Every entry in this file is a machine-learned estimate of what the listed functional would return, not a calculated or measured result. Some random noise has been added.

With ML-r2SCAN, the dopant segregation energy (best interface site relative to the semiconductor interior, negative if the interface is preferred) for the NbSi2/Ge(110) heterointerface hosting the Li_i defect (remark: an idealized interface) is about -0.8 eV.
Our ML-r2SCAN estimate of the relaxed work of separation for TiN(001) on Mo2C(111) (ζ-Fe2N structure) with H at a coverage of 0.38 ML trapped beneath the film (remark: not checked against measurements) is 1.08 J/m².
The ML-HSE06 number for the defect-defect binding energy of one Ag atom in an interstitial position as a nearest neighbour of an extra H atom between lattice sites in quartz-type GeO2 (remark: all defects neutral) is 1.0 eV.
The ML-HSE06 functional places the association energy (energy released on pairing, with all species neutral) for SiGe, ordered as zinc blende (the real alloy is random) with one Sb atom in place of a host Si atom sitting right next to Cr at an interstitial site at 0.01 eV.
